Compound, Space group, Case, Method, Result
Cu3PtO5, Pmm2, -, ML-r2SCAN, unsigned degree of spin polarisation at E_F 2 %
La4MgAl20Ag12Rh, I-4m2, -, ML-r2SCAN, volume-normalized absorption cross section of a small nanosphere in water (700–1350 nm) 5.2 μm²/μm³
La2AuIn7, P4mm, -, ML-r2SCAN, ε′(633 nm) -5
Sr3Cd6Si3P10, Aea2, -, ML-r²SCAN+rVV10, estimated ∂E_g/∂(ln V) 0.5 eV
Zr3Ga3PdPt, Cmcm, -, ML-r²SCAN+rVV10, volumetric mass density 9 g/cc
AgInTeSe, Cc, -, ML-r²SCAN+rVV10, vibrational Helmholtz energy A_vib at 50 K 18 meV per atom
cubic antiperovskite K3OI, -, temperature: 300 K, ML-r²SCAN+rVV10, median mean free path (MFP) of heat-conducting phonons 4 nm
LaZr8Ga4S, P-42m, -, ML-r2SCAN, plasma frequency along the direction where it is highest 2.4 eV
Sc2TiS5, Pnma, -, ML-r2SCAN, E_CB2 − E_CB1 0.0 eV
Li4Y3CeTe8, R-3m, -, ML-r²SCAN+rVV10, formation energy E_f calculated with spin–orbit coupling (SOC) -1.5 eV per atom
"fcc Cu (110) with a tetragonal Sn (100) overlayer, fit 3", -, -, ML-r²SCAN+rVV10, contact potential difference Φ(film) − Φ(substrate) -0.4 eV
ordered ScPd2In0.5Al0.5, P4/mmm, -, ML-r2SCAN, first (lowest) plasmon energy 13 eV
Ac2CuBr5Cl2, P21/c, -, ML-r²SCAN+U, longitudinal sound velocity 3.0 km/s
Ru6NiV5, Immm, -, ML-r2SCAN, total magnetic moment per atom 0.01 μB per atom
Rb2WS4, Pnma, -, ML-r²SCAN+rVV10, hole mass parallel to the c-axis 3 m_0
CuNbF8, I213, -, ML-r2SCAN, vibrational Helmholtz energy A_vib at 200 K 41 meV per atom